# Approximate values from a learned model for materials that may not exist (not first-principles results)

rhombohedral BaCa2Zn3Te3O3 in R-3c; ML-r²SCAN; average electron effective mass 0.33 m_0
rhombohedral NaZn(BH4)3 in R3; ML-r²SCAN; average electron effective mass 1.06 m_0